Estimates, from a fitted model

Columns: ML-estimated average volume per atom [Å³/atom]; ML-estimated Debye temperature θ_D [kelvins]; ML-estimated formation enthalpy [eV/atom]; ML-estimated tensile modulus [GPa]; ML-estimated thermal conductivity k [W/(m K)]
Ge5Pt6: 16.1 245 -0.45 150 9.5
NaYSe4O10: 15.4 279 -1.59 46.8 1.30
VTeP [Immm, #71]: 18.6 316 -0.52 118 4.48
KP(CN)2: 17.8 248 -0.23 22.3 3.00
GaH3NCl3: 17.7 215 -0.94 17.1 1.45
Ga4CS4 [Cmc21, #36]: 19.9 334 -0.76 80 3.75
dipotassium sulfite: 17.3 294 -1.95 33.4 1.45
Ge7H2K2O6 [C2/c, #15]: 17.9 280 -1.16 44.0 2.12
Sm3LuH12: 10.1 402 -0.61 117 3.60
MnHg4C12Se2H8Cl2: 15.0 175 0.03 20.1 1.48
Ag2H3C3F2Ga3: 13.3 265 -0.43 48.7 1.75
YCaKTe2S: 31 227 -1.85 51 1.56
NbLiRbOBr5: 28 142 -1.69 19.7 0.51
HgCl0.85Br0.15: 28 115 -0.65 20.8 0.423
C8H4BrF2Ag: 12.8 210 -0.14 14.7 1.77
V3Ca4NaO12: 13.7 468 -2.94 92 2.57
Sr2Cu3I2O2: 22 197 -1.54 52 1.20
As5Rh2: 18.1 375 -0.43 202 11.9
K4Sb4H7V2O18: 12.9 353 -1.72 66 1.46
thulium(III) hydride: 9.1 426 -0.63 137 7.2
K2Ag0.5Rb0.5YbNb2O8: 14.9 384 -2.82 116 1.97
CuHo2Si4O12: 12.5 471 -3.16 131 3.91
Hg13Sr: 24 97.1 -0.13 28.0 12.3
Ta3SmSr2K2O12: 14.6 398 -3.18 151 1.57
Ca8Dy6OF32: 13.1 404 -4.31 108 3.11
GaTi4Se8: 21 275 -1.20 82 1.25
SrK2GeS4: 26 243 -1.46 34.5 1.32
TmH5Se2O8 [P212121]: 11.3 304 -1.45 45.9 1.20
SmNaSe3: 26 194 -1.48 41.5 0.93
Sm2Zn2GeO7: 13.0 419 -2.73 141 2.59
BeH8P2O10: 9.4 439 -1.75 43.2 1.63
Au2Y: 20 234 -0.81 123 55